# Values estimated by a neural network for materials that may not exist (not simulated directly)

We ran ML-r2SCAN on NaYCaPt2 [No. 204] and found that its ρ(300 K) is 23.6 μΩ·cm. We ran ML-PBEsol on Ba3Cu3In2 [No. 166] and found that its ρ(300 K) is 99 μΩ·cm. When Ba4Sr2Ca3 [No. 12] is calculated with ML-PBEsol, the ρ(300 K) is 78 μΩ·cm. When Ni7GeSi2 [I4/mmm] is calculated with ML-PBEsol, the ρ(300 K) is 11.5 μΩ·cm. When NdAu3C [No. 221] is calculated with ML-r2SCAN, the ρ(300 K) is 40.5 μΩ·cm. When GaMgIrFe [No. 4] is calculated with ML-r2SCAN, the ρ(300 K) is 54 μΩ·cm. When TiZr [No. 227] is calculated with ML-PBEsol + spin-orbit coupling, the ρ(300 K) is 65 μΩ·cm. When MgZnGe [F-43m] is calculated with ML-r2SCAN, the ρ(300 K) is 36.4 μΩ·cm. When Mg4N4Bi [No. 166] is calculated with ML-r2SCAN, the ρ(300 K) is 78 μΩ·cm. When ZrTaN2 [No. 194] is calculated with ML-r2SCAN, the ρ(300 K) is 48 μΩ·cm. When Hf2CBi [No. 194] is calculated with ML-r2SCAN, the ρ(300 K) is 20.6 μΩ·cm. We ran ML-r2SCAN on Ti3TaP4 [Pm-3m] and found that its ρ(300 K) is 26.6 μΩ·cm. We ran ML-PBEsol on ScCo3B [Pm-3m] and found that its ρ(300 K) is 28.9 μΩ·cm. We ran ML-PBEsol on HfIr [No. 62] and found that its ρ(300 K) is 31.6 μΩ·cm. When LaAu4 [No. 87] is calculated with ML-PBEsol + spin-orbit coupling, the ρ(300 K) is 24.9 μΩ·cm. We ran ML-r2SCAN on La3YCuIr3 [No. 129] and found that its ρ(300 K) is 37.1 μΩ·cm. We ran ML-r2SCAN on LaBeGe2 [No. 63] and found that its ρ(300 K) is 30.2 μΩ·cm. We ran ML-r2SCAN on Ta20Si13 [No. 15] and found that its ρ(300 K) is 103 μΩ·cm. We ran ML-PBEsol on LaTiGe [Pm] and found that its ρ(300 K) is 155 μΩ·cm. We ran ML-r2SCAN on Al5ZnGe [No. 123] and found that its ρ(300 K) is 7.4 μΩ·cm. When Mg3B [Cmcm] is calculated with ML-r2SCAN, the ρ(300 K) is 10.2 μΩ·cm. We ran ML-r2SCAN on Hf4Ge3N [No. 221] and found that its ρ(300 K) is 44.0 μΩ·cm. When Na5Sr2N [R-3m] is calculated with ML-r2SCAN, the ρ(300 K) is 6.4 μΩ·cm. We ran ML-PBEsol + spin-orbit coupling on Ru5YSi [No. 12] and found that its ρ(300 K) is 76 μΩ·cm. When Na4Cu9Ge3O18 [P-1] is calculated with ML-r2SCAN, the ρ(300 K) is 63 μΩ·cm. We ran ML-PBEsol on Os5Ti [No. 164] and found that its ρ(300 K) is 16.2 μΩ·cm. We ran ML-r2SCAN on DyMg2Rh3 [No. 139] and found that its ρ(300 K) is 8.0 μΩ·cm. When MgRu [No. 129] is calculated with ML-r2SCAN, the ρ(300 K) is 21.0 μΩ·cm. We ran ML-r2SCAN on Zr4GaN2 [No. 130] and found that its ρ(300 K) is 53 μΩ·cm. We ran ML-r2SCAN on Li7O3 [No. 166] and found that its ρ(300 K) is 24.0 μΩ·cm. We ran ML-r2SCAN on Sr2In5Ga3 [P-4m2] and found that its ρ(300 K) is 30.0 μΩ·cm. When U3Tl2Sb2Te2 [No. 164] is calculated with ML-r2SCAN, the ρ(300 K) is 124 μΩ·cm.